Machine-learning estimates, not calculations

| Formula | Symmetry | System | Functional | Remark | Result |
|---|---|---|---|---|---|
| InP | - | nearest-neighbor Cl_{P}–Sb_{In} pair | ML-predicted HSE | - | Eb for Cl_{P}^+1 + Sb_{In}^+1 → (Cl_{P}-Sb_{In})^+2 (energy cost of separating the pair) 0.56 eV |
| zircon-type HfSiO4 | - | nearest-neighbor Ga_{O}–Sr_{Hf} pair | ML-predicted HSE | - | Eb for Ga_{O}^+5 + Sr_{Hf}^-2 → (Ga_{O}-Sr_{Hf})^+3 (energy cost of separating the pair) 3.65 eV |
| Si | - | interstitial tantalum (Ta_{i}) diffusion, q = +3 | ML-predicted r²SCAN | - | migration barrier 1.9 eV |
| monoclinic ZrO2 | P21/c | Nb on Zr's site next to interstitial Mn | estimated HSE | - | Eb for Nb_{Zr}^-1 + Mn_{i}^0 → (Nb_{Zr}-Mn_{i})^-1 (energy cost of separating the pair) 0.45 eV |
| CaF2 | #225 | nearest-neighbor Ta_{Ca}–Ni_{i} pair | surrogate HSE | - | Eb for Fermi energy at mid-gap (energy cost of separating the pair) 0.18 eV |
| α-Al2O3 | R-3c | Mg on Al's site next to interstitial Cl | estimated HSE | - | Eb for Fermi energy at mid-gap (energy cost of separating the pair) 0.44 eV |
| SiC | #216 | interstitial arsenic (As_{i}) diffusion, 3C, q = +3 | estimated r²SCAN | - | migration barrier 3.49 eV |
| CuAu-I ordered InGaAs2 | P-4m2 | Na on In's site next to Si on In's site, an ordered alloy | surrogate HSE | - | Eb for Na_{In}^-2 + Si_{In}^+1 → (Na_{In}-Si_{In})^-1 (energy cost of separating the pair) 0.65 eV |
| MgO | Fm-3m | interstitial N next to interstitial Ni | ML-HSE | - | Eb for neutral pair from neutral constituents (energy cost of separating the pair) 2.22 eV |
| BAs | #216 | interstitial silicon (Si_{i}) diffusion, zinc-blende, q = +2 | surrogate r²SCAN | - | migration barrier 1.57 eV |
| In2O3 | #206 | interstitial nitrogen (N_{i}) diffusion, bixbyite, q = -3 | ML-estimated HSE | - | migration barrier 2.11 eV |
| TaC | #225 | diffusion of the Zn_{Ta}-V_{Ta} complex, rock-salt | surrogate r²SCAN | - | migration barrier 4.35 eV |
| GaAs | - | nearest-neighbor La_{Ga}–Si_{Ga} pair | surrogate HSE | - | Eb for neutral pair from neutral constituents (energy cost of separating the pair) 0.13 eV |
| BN | #216 | interstitial palladium (Pd_{i}) diffusion, zinc-blende, q = 0 | ML-r²SCAN | - | migration barrier 1.06 eV |
| Ge | - | nearest-neighbor Zn_{Ge}–C_{i} pair | estimated HSE | shallow levels aren't counted | trap level Et − Ev (0/-1) 0.29 eV |
| cubic diamond (C) | - | nearest-neighbor Sb_{C}–Sr_{C} pair | estimated HSE | - | Eb for Sb_{C}^+1 + Sr_{C}^-1 → (Sb_{C}-Sr_{C})^0 (energy cost of separating the pair) 2.88 eV |